Approximate values from a learned model for possibly hypothetical materials (not calculations):

monoclinic SrLa4V2O10 in Pm, monoclinic was studied in ML-r²SCAN+U (remark: without LO-TO splitting), where its ω_max(Γ) equals 672 cm-1.